At the ML-HSE06 level, NaTlWSO8 (C2/m) shows a sub-gap reflectivity R of 0.08.

At the ML-r2SCAN level, Ca3ZrF10 (Cmcm) shows a sub-gap reflectivity R of 0.042.

According to ML-HSE06, ZnGeSe2 (Pmn2_1) has a sub-gap reflectivity R of 0.25.

At the ML-r2SCAN level, MgGaPS (C2/c) shows a sub-gap reflectivity R of 0.18.

According to ML-HSE06, Cs3ZnI5 (I4/mcm) has a sub-gap reflectivity R of 0.08.

According to ML-r²SCAN and r²SCAN+rVV10, Cs16K7NaH24O24 (Cc) has a sub-gap reflectivity R of 0.055.

At the ML-HSE06 level, Ca3Cu4Si2O9 (P21/c) shows a sub-gap reflectivity R of 0.10.

According to ML-HSE06, CsMg2Sn3AsO11 (C2) has a sub-gap reflectivity R of 0.08.